Estimates, from a fitted model

Each compound, then its ML-estimated band gap [eV]
Al$_{2.1}$Ga$_{0.9}$Si$_{0.0003}$N$_3$ | 5.0
LiTbEuO3 | 2.0
S$_{0.9}$O$_{0.1}$ (P2$_1$/c) | 2.7
Ca$_4$GeAs$_4$ | 1.1
Ca$_{3.47}$Nd$_{0.53}$Bi$_3$ | 0.33
EuPb$_3$Y$_4$O$_{12}$ | 2.3
Fe2WSO7 | 2.4
CsLiWO$_4$ | 5.2
Ba$_8$Al$_2$RuO$_{14}$ | 1.4
CuTbSCl$_2$ | 2.6
CuGa0.63In0.37Te2 (I-42d) | 1.2
NiClO | 2.6
Ag0.8352Cu0.0928Na2.07YCl6 | 4.1
Sb$_2$Se$_{1.95}$S$_{1.05}$ | 1.3
Cs$_5$Ti$_6$CuSe$_{27}$ | 1.0
Ce$_2$Se$_2$Te | 1.5
GeC | 2.6
GaSb0.3P0.7 | 1.7
HfS1.7Te0.3 | 1.1
Al$_{0.84}$Yb$_{0.16}$H$_3$ | 2.6
NaAlS$_2$ | 4.3
Ba$_2$H$_3$F (P$\bar{3}$m1) | 3.2
Mn5Nb2Tl2TaO14 | 2.4
CsGe0.62Sn0.38Cl3 | 2.9